Surrogate-model predictions

crystal & symmetry & system & functional & remark & result \\
\hline
wurtzite AlN & P63mc & Ni_i-Sc_Al associate & surrogate HSE06 hybrid DFT & shallow levels aren't counted & (+/2+) CTL above the VBM 1.15 eV \\
zinc-blende SiGe & F-43m & Cr on Ge's site next to interstitial O, an ordered alloy & estimated HSE06 hybrid DFT & - & binding energy for Cr_Ge^0 + O_i^0 ⇌ (Cr_Ge-O_i)^0 (energy released on pairing) 0.53 eV \\
θ-Al2O3 & - & F_O-As_Al associate & ML-predicted HSE06 hybrid DFT & - & binding energy for E_F = E_v + E_g/2 (energy released on pairing) 0.75 eV \\
2H-WS2 & P63/mmc & interstitial Cr next to interstitial Cu & ML-estimated HSE06 hybrid DFT & shallow levels aren't counted & (+/2+) CTL above the VBM 0.3 eV \\
baddeleyite (ZrO2) & - & Sc_Zr-Lu_Zr associate & estimated HSE06 hybrid DFT & - & binding energy for Lu_Zr^- + Sc_Zr^- ⇌ (Lu_Zr-Sc_Zr)^2- (energy released on pairing) -0.15 eV \\
BeO & P63mc & diffusion of Be-site In via Be vacancies, wurtzite, q=-3 & ML-estimated HSE06 hybrid DFT & - & migration barrier 2.21 eV \\
ZB InP & - & Ni_i-Sb_In associate & ML-HSE06 hybrid DFT & - & binding energy for p-type limit, E_F = E_v (energy released on pairing) -0.62 eV \\
HfO2 & Pca21 & Si hopping between interstitial positions, polar orthorhombic, q=+2 & ML-HSE06 hybrid DFT & - & migration barrier 1.79 eV \\
alpha-quartz GeO2 & P3121 & B on Ge's site next to C on O's site & surrogate HSE06 hybrid DFT & - & binding energy for B_Ge^0 + C_O^2+ ⇌ (B_Ge-C_O)^2+ (energy released on pairing) 3.79 eV \\
bixbyite Y2O3 & - & Mn_i-As_O associate & surrogate HSE06 hybrid DFT & shallow levels aren't counted & (2−/−) CTL above the VBM 5.39 eV \\
InGaZnO4 & P2/m & La on Ga's site next to interstitial In, an ordered alloy & ML-estimated HSE06 hybrid DFT & shallow levels aren't counted & (+/3+) CTL above the VBM 2.53 eV \\
quartz (SiO2) & P3221 & S_O-Hf_Si associate & ML-estimated HSE06 hybrid DFT & - & binding energy for Hf_Si^0 + S_O^2+ ⇌ (Hf_Si-S_O)^2+ (energy released on pairing) 1.87 eV \\
hexagonal BN & - & Li_i-Mo_B associate & ML-predicted HSE06 hybrid DFT & - & binding energy for Mo_B^- + Li_i^- ⇌ (Mo_B-Li_i)^2- (energy released on pairing) 2.05 eV \\
Sc2O3 & Ia-3 & B migration by the vacancy mechanism, bixbyite, on Sc's site, paired with a vacancy of Sc, charge -3 & ML-estimated r2SCAN meta-GGA & - & migration barrier 2.21 eV \\
SiC & P63mc & diffusion of Si-site Mo via Si vacancies, 4H, q=-1 & ML-estimated r2SCAN meta-GGA & - & migration barrier 4.1 eV \\
wurtzite ZnO & - & Li_i-Cr_i associate & ML-estimated HSE06 hybrid DFT & shallow levels aren't counted & (3+/4+) CTL below the CBM 2.37 eV \\
bixbyite In2O3 & - & C_i-La_In associate & surrogate HSE06 hybrid DFT & shallow levels aren't counted & (0/+) CTL above the VBM 2.42 eV \\
La2O3 & P-3m1 & diffusion of O-site C via O vacancies, hexagonal, q=-2 & ML-estimated r2SCAN meta-GGA & - & migration barrier 2.43 eV \\
zinc-blende GaSb & F-43m & Si_Sb-O_Sb associate & ML-estimated HSE06 hybrid DFT & shallow levels aren't counted & (2−/0) CTL above the VBM 0.58 eV \\
2H-WSe2 & - & Ni_i-Re_W associate & ML-predicted HSE06 hybrid DFT & shallow levels aren't counted & acceptor ionization energy (−/0) 1.39 eV \\
SrTiO3 & I4/mcm & Al migration by the interstitial mechanism, tetragonal, charge +1 & ML-estimated r2SCAN meta-GGA & - & migration barrier 1 eV \\
SnO & P4/nmm & In hopping between interstitial positions, tetragonal, q=+1 & surrogate r2SCAN meta-GGA & - & migration barrier 0.77 eV \\
HfSiO4 & I41/amd & V_Hf-Fe_Hf associate & ML-HSE06 hybrid DFT & - & binding energy for Fe_Hf^- + V_Hf^- ⇌ (Fe_Hf-V_Hf)^2- (energy released on pairing) 0.52 eV \\
cubic BAs & - & pair made of a vanadium interstitial and antisite As on the B sublattice & ML-estimated HSE06 hybrid DFT & shallow levels aren't counted & (2+/3+) CTL above the VBM 0.03 eV \\
zinc-blende GaAs & - & Be_i-As_Ga associate & ML-predicted HSE06 hybrid DFT & - & binding energy for As_Ga^0 + Be_i^2+ ⇌ (As_Ga-Be_i)^2+ (energy released on pairing) 0.82 eV \\
β-Si3N4 & - & P_Si-Ga_Si associate & ML-estimated HSE06 hybrid DFT & - & binding energy for n-type limit, E_F = E_c (energy released on pairing) -1.41 eV \\
zinc-blende AlAs & F-43m & N_i-Ge_Al associate & surrogate HSE06 hybrid DFT & - & binding energy for Ge_Al^+ + N_i^0 ⇌ (Ge_Al-N_i)^+ (energy released on pairing) 0.12 eV \\
MgO & Fm-3m & Na hopping between interstitial positions, rock-salt, q=+1 & ML-predicted r2SCAN meta-GGA & - & migration barrier 1.17 eV \\
zinc-blende CdTe & F-43m & Cl on Te's site next to F on Te's site & surrogate HSE06 hybrid DFT & shallow levels aren't counted & (0/2+) CTL above the VBM 1.21 eV \\
C & Fd-3m & Be on C's site next to interstitial Co & ML-estimated HSE06 hybrid DFT & shallow levels aren't counted & (0/+) CTL above the VBM 0.73 eV \\
diamond cubic Si & Fd-3m & Na_i-Li_i associate & surrogate HSE06 hybrid DFT & - & binding energy for Li_i^+ + Na_i^+ ⇌ (Li_i-Na_i)^2+ (energy released on pairing) -0.33 eV \\
TiSi2 & Fddd & O hopping between interstitial positions, C54 & estimated r2SCAN meta-GGA & - & migration barrier 1.07 eV \\